a-Sn6Ge54Sb11Te29 (at.%) / ML-r2SCAN+rVV10 (remark: a learned potential made the glass) / density 5.61 g/cm³